A fitted model's guesses

Fm-3m PbSe(111) on F-43m GaP(111)B by ML-r2SCAN+rVV10 => interface dipole -1.0 eV
Ga9Zr2Ca (space group P4/mmm) by ML-r2SCAN => states at the Fermi level 0.33 per eV per atom
Be2GeO4 (space group Pnnm) by ML-r2SCAN, of the electrons alone, at long wavelengths => birefringence 0.05
Al2Zr3N (space group P4132) by ML-r2SCAN => permittivity at 633 nm (ε2) 19